{"formula": "orthorhombic InCa2", "sg": "Pnma", "case": "(100) surface", "xc": "ML-r²SCAN+rVV10", "surface energy σ [J m-2]": 0.75}
{"formula": "orthorhombic Na5RbP2", "sg": "Immm", "xc": "ML-HSE06 hybrid DFT", "estimated energy band gap [eV]": 0.61}
{"formula": "amorphous Ga29As8Ge8Se55", "xc": "ML-r2SCAN meta-GGA", "remark": "a learned potential made the glass", "static dielectric constant ε0": 12.1}
{"formula": "hexagonal InYSeS", "sg": "P-6m2", "xc": "ML-HSE06 hybrid DFT", "clamped-ion dielectric permittivity ε(∞)": 7.85}
{"formula": "hexagonal GaFe4Gd", "sg": "P6/mmm", "xc": "ML-DFT (PBEsol)", "ρ(300 K) [μΩ cm]": 33.1}
{"formula": "orthorhombic Ga4Al4Cu3", "sg": "Ibam", "case": "(101) surface", "xc": "ML-DFT (PBEsol)", "surface energy σ [J m-2]": 0.94}
{"formula": "a-Al2O3 with a zirconium nitride metal gate", "xc": "ML-r2SCAN meta-GGA", "remark": "a learned potential made the glass", "W_sep (unrelaxed) [J m-2]": 2.09}
{"formula": "Fm-3m LuS(100) on Fddd Ag2SO4(011)", "xc": "ML-r²SCAN+rVV10 with HSE06 band edges", "remark": "this method failed a lab check", "electron Schottky barrier [eV]": 0.34}
{"formula": "Ga25.5Al20.8O22N31.7 glass", "xc": "ML-r2SCAN meta-GGA", "remark": "a learned potential made the glass", "static dielectric constant ε0": 11.3}
{"formula": "Mg18.9Si12.9Ta8.4O47.8N12 glass", "xc": "ML-r2SCAN meta-GGA", "remark": "a learned potential made the glass", "ΔEf [eV atom⁻¹]": -2.53}
{"formula": "orthorhombic Zn5Ti3", "sg": "Ibam", "case": "V_Zn^0, under zinc-rich conditions", "xc": "ML-r2SCAN meta-GGA", "formation energy [eV]": 1.47}
{"formula": "aluminum nitride (11-20) (P6_3mc) on a titanium trisulfide (001) (P2_1/m) substrate", "xc": "ML-r²SCAN+rVV10 with HSE06 band edges", "Ev(AlN) - Ev(TiS3) [eV]": -0.58}
{"formula": "orthorhombic CaSr11Ni24O36", "sg": "Pmm2", "xc": "ML-r²SCAN0", "ΔHf [eV atom⁻¹]": -1.87}
{"formula": "rhombohedral RhLaSr3O6", "sg": "R-3c", "xc": "ML-r2SCAN meta-GGA", "mean linear CTE at 300 K [×10⁻⁶ K⁻¹]": 11.8}
{"formula": "orthorhombic In2Th3Se", "sg": "Cmmm", "case": "(130) surface", "xc": "ML-r2SCAN meta-GGA", "work function [eV]": 3.50}
{"formula": "amorphous Hf49La26Zr15Sc10 oxide", "xc": "ML-r²SCAN with HSE06's shift", "remark": "a learned potential made the glass; this method failed a lab check", "estimated optical gap E_opt from Tauc extrapolation [eV]": 5.37}